Approximate values: calculated results with some random noise added.

Note on the N interstitial neighboring the O interstitial in 4H-silicon carbide (remark: N_i–O_i can rearrange into a lower defect; the host may rearrange around N_i–O_i(+1)): (2+/+) level relative to the valence band maximum with approximate r²SCAN is 0.55 eV.
The table lists the approximate r²SCAN 3D migration energy barrier Em for As migration by the vacancy mechanism in GaN (P63mc, wurtzite, on N's site, paired with a vacancy of N, charge +1) as about 4.41 eV.
Within approximate HSE, the (+/0) level relative to the valence band maximum for C substituting for Si neighboring Mg substituting for Si in low quartz (silica) (remark: the host may rearrange around C_Si–Mg_Si(+1); C_Si–Mg_Si can rearrange into a lower defect) comes to 1.35 eV.
[approximate HSE] The binding energy (isolated defects minus complex) for neutral defects for a substitutional Al impurity neighboring the F interstitial in α-germanium is 1.71 eV.
For Si interstitial migration in rhombohedral yttrium oxyfluoride (R-3m, No. 166, charge state +4) (remark: In r2SCAN a form with the displaced host atom further from the guest, or the host further rearranged, lies up to 0.3 eV below the lowest compact form; In r2SCAN the search met a form with two or more host atoms on other elements' sites, 2.6 eV under the path's top; The r2SCAN search in 96 sites also met a path whose top is at only about 1.6 eV; The lowest form's or the saddle's largest moves, in the smaller cell and then in HSE06, add up to over 0.8 Å, so HSE06's value is less sure), approximate HSE gives the migration barrier in the (0 0 1) plane as 2.27 eV.
Turning to the H interstitial neighboring the H interstitial in α-quartz silica (P3221, No. 154) (remark: the host may rearrange around H_i–H_i(-2)), the approximate r²SCAN binding energy (isolated defects minus complex) for (H_i–H_i)′′ from H_i′ + H_i′ amounts to about -0.82 eV.
Question: For Sb_Ge or Sb_Si at the Ge/Si0.25Ge0.75(001) heterointerface (1.59×10¹⁴ atoms/cm²) (remark: the alloy is an ordered stand-in), what is the E_seg (from bulk Ge) in approximate HSE? Answer: about -0.07 eV.
The table lists the approximate HSE06 + SOC CBM of In0.1875Ga0.8125As0.9375P0.0625 relative to GaAs for a GaAs/In0.1875Ga0.8125As0.9375P0.0625 heterostructure, strained to GaAs (110) as about -0.07 eV.
Within the approximate r2SCAN+rVV10 with HSE06 band edges approximation, the VBM of BAs relative to V2O5 for F-43m BAs(110) on P21/m V2O5(001) takes the value 1.81 eV.
The approximate r2SCAN+rVV10 result for the separation work of V(110) on a Ti-terminated Ti2AlC(0001) (211 MAX type) substrate is about 4.40 J/m^2.
